# Output of a DFT surrogate for possibly hypothetical materials (not simulated directly)

H in an hcp Co matrix (T = 850 K) / ML-r²SCAN / GB segregation free energy -0.16 eV
Cu alloyed with Re (T = 450 K) / ML-r²SCAN / GB segregation free energy -0.27 eV
Ti in Cu at 500 K / ML-r²SCAN / GB segregation free energy -0.45 eV
Ag alloyed with Mn (T = 400 K) / ML-r²SCAN / GB segregation free energy -0.02 eV
Ru in Co at 800 K / ML-r²SCAN / GB segregation free energy -0.23 eV
Ag alloyed with O (T = 400 K) / ML-r²SCAN / GB segregation free energy -0.42 eV
Ru alloyed with Tl (T = 850 K) / ML-r²SCAN / GB segregation free energy -0.94 eV
Co alloyed with As (T = 800 K) / ML-r²SCAN / GB segregation free energy -0.56 eV
Ta alloyed with Li (T = 500 K) / ML-r²SCAN / GB segregation free energy -0.89 eV
Co alloyed with V (T = 400 K) / ML-r²SCAN / GB segregation free energy -0.19 eV
Ag alloyed with Sb (T = 700 K) / ML-r²SCAN / GB segregation free energy -0.16 eV
Zn in hcp Co at 600 K / ML-r²SCAN / GB segregation free energy -0.13 eV
Al alloyed with Li (T = 600 K) / ML-r²SCAN / GB segregation free energy -0.21 eV
Au alloyed with N (T = 600 K) / ML-r²SCAN / GB segregation free energy -0.33 eV
Co alloyed with C (T = 550 K) / ML-r²SCAN / GB segregation free energy -0.68 eV
Co alloyed with Te (T = 850 K) / ML-r²SCAN / GB segregation free energy -0.83 eV
W alloyed with C (T = 550 K) / ML-r²SCAN / GB segregation free energy -2.85 eV
Cu alloyed with Tl (T = 850 K) / ML-r²SCAN / GB segregation free energy -0.72 eV
Ir alloyed with Mg (T = 700 K) / ML-r²SCAN / GB segregation free energy -0.40 eV
Ru alloyed with Ba (T = 400 K) / ML-r²SCAN / GB segregation free energy -1.95 eV
W alloyed with Zn (T = 650 K) / ML-r²SCAN / GB segregation free energy -0.91 eV
La in an hcp Co matrix (T = 600 K) / ML-r²SCAN / GB segregation free energy -1.81 eV
La in Pt at 550 K / ML-r²SCAN / GB segregation free energy -1.41 eV
P in Co at 900 K / ML-r²SCAN / GB segregation free energy -0.83 eV